ML-r2SCAN on a learned potential's paths predicts that Ca migration by the vacancy mechanism in MgCaV2O7 (Pnma) (charge: 2, path: the easiest) has a migration energy of 1.47 eV. ML-r2SCAN on a learned potential's paths gives interstitial Na diffusion in Na6Ti2O7 (P2/c) (ion charge: 2, path: the easiest) a migration energy of 0.38 eV. ML-HSE06 on a learned potential's paths predicts that interstitial Ca diffusion in Ca2MnSi2SnOF2 (I4/mmm) (ion charge: 2, path: the easiest) has a migration energy of 0.76 eV. ML-r2SCAN on a learned potential's paths gives B vacancy diffusion in AlCo2B2 (I4/mmm) (path: the easiest) a migration energy of 1.31 eV. ML-HSE06 on a learned potential's paths gives interstitial O diffusion in MgInGaO4 (Imma) (ion charge: -2, path: the easiest) a migration energy of 0.65 eV. ML-r2SCAN on a learned potential's paths gives Ca vacancy diffusion in Ca2Zr7O16 (R-3) (ion charge: 2, path: the easiest) a migration energy of 1.36 eV. ML-r2SCAN on a learned potential's paths predicts that Cd migration by the vacancy mechanism in Cd4InGaO7 (P63/mmc) (charge: 2, path: the easiest) has a migration energy of 1.05 eV. ML-r2SCAN on a learned potential's paths gives Ga vacancy diffusion in Ti4Ir2Ga3C3 (C2/c) (path: the easiest) a migration energy of 0.73 eV. ML-r2SCAN+rVV10 on a learned potential's paths gives interstitial Cu diffusion in Na2CuSb (Cmcm) (ion charge: 1, path: the easiest) a migration energy of 0.31 eV. ML-HSE06 on a learned potential's paths gives Se migration by the interstitial mechanism in As2Se3 (R-3m) (path: the easiest) a migration energy of 0.36 eV. ML-r2SCAN+rVV10 on a learned potential's paths predicts that Se vacancy diffusion in Bi2Se3 (bismuth triselenide) (R-3m) (ion charge: -2, path: the easiest) has a migration energy of 1.13 eV. ML-r2SCAN on a learned potential's paths gives O vacancy diffusion in Rb4AuO4 (I4/m) (ion charge: -2, path: the easiest) a migration energy of 1.08 eV. ML-r2SCAN on a learned potential's paths predicts that O migration by the vacancy mechanism in BaSrHf2O6 (Pmc21) (charge: -2, path: the easiest) has a migration energy of 0.60 eV. ML-r2SCAN on a learned potential's paths gives C migration by the vacancy mechanism in Nb8Rh4C9 (C2/c) (path: the easiest) a migration energy of 2.46 eV. ML-r2SCAN on a learned potential's paths predicts that O vacancy diffusion in Ba2ZrO4 (I4/mmm) (ion charge: -2, path: the easiest) has a migration energy of 0.59 eV. ML-r2SCAN+rVV10 on a learned potential's paths predicts that Cs migration by the vacancy mechanism in CsAlTe2 (I-42d) (charge: 1, path: the easiest) has a migration energy of 0.45 eV. ML-r2SCAN+rVV10 on a learned potential's paths predicts that interstitial S diffusion in CsBiS2 (P21/c) (path: the easiest) has a migration energy of 0.62 eV. ML-HSE06 on a learned potential's paths gives F vacancy diffusion in Fr8Bi8Te3Se9O36F8 (Cm) (ion charge: -1, path: the easiest) a migration energy of 0.71 eV. ML-r2SCAN on a learned potential's paths predicts that Ru vacancy diffusion in Ru3NbC2 (P-3m1) (path: the easiest) has a migration energy of 2.84 eV. ML-HSE06 on a learned potential's paths gives O vacancy diffusion in rocksalt magnesia (ion charge: -2, path: the easiest) a migration energy of 2.32 eV. ML-r2SCAN on a learned potential's paths gives Rh migration by the vacancy mechanism in Rh2PdSi (P4/mmm) (path: the easiest) a migration energy of 1.81 eV. ML-r2SCAN+rVV10 on a learned potential's paths predicts that interstitial F diffusion in Ge(BF4)2 (C2) (ion charge: 1, path: the easiest) has a migration energy of 0.22 eV. ML-r2SCAN+rVV10 on a learned potential's paths gives interstitial Se diffusion in Sr3GeSe4 (I-43m) (path: the easiest) a migration energy of 0.45 eV. ML-r2SCAN+U on a learned potential's paths predicts that O vacancy diffusion in K2Na4Ta3Sb3O18 (Cc) (ion charge: -2, path: the easiest) has a migration energy of 0.92 eV.